According to ML-r2SCAN meta-GGA, a dilute Y dopant in Zr in P6₃/mmc, no. 194 has a solution energy referenced to the solute's elemental chemical potential of 0.4 eV.
According to ML-r2SCAN meta-GGA, a dilute Cr solute in Nb in Im-3m has a solution energy referenced to the solute's elemental chemical potential of 0.4 eV.
According to ML-r²SCAN+rVV10, a dilute Ca dopant in Sn in R3̄m, no. 166 has a solution energy referenced to the solute's elemental chemical potential of -0.6 eV.
According to ML-r2SCAN meta-GGA, a dilute Ag dopant in fcc Pd has a solution energy referenced to the solute's elemental chemical potential of 0.0 eV.
At the ML-r2SCAN meta-GGA level, a dilute Ru solute in Au in Fm-3m shows a solution energy referenced to the solute's elemental chemical potential of 1.4 eV.
At the ML-r2SCAN meta-GGA level, a dilute Ru solute in Rh in Fm-3m shows a solution energy referenced to the solute's elemental chemical potential of 0.1 eV.
According to ML-r2SCAN meta-GGA, a dilute Y solute in Mo in Im-3m has a solution energy referenced to the solute's elemental chemical potential of 1.7 eV.
According to ML-r²SCAN+rVV10, a dilute Ag dopant in Bi in R3̄m, no. 166 has a solution energy referenced to the solute's elemental chemical potential of 1.1 eV.
According to ML-r2SCAN meta-GGA, a dilute Rh dopant in Ta in Im3̄m, no. 229 has a solution energy referenced to the solute's elemental chemical potential of -1.5 eV.